Estimated by a model fitted to DFT

| Compound | Method | Work of separation W_sep [J/m2] |
|---|---|---|
| Cd(10-10) [P6_3/mmc] on Pt2Si(112) [I4/mmm] | ML-r2SCAN+rVV10 | 2.37 |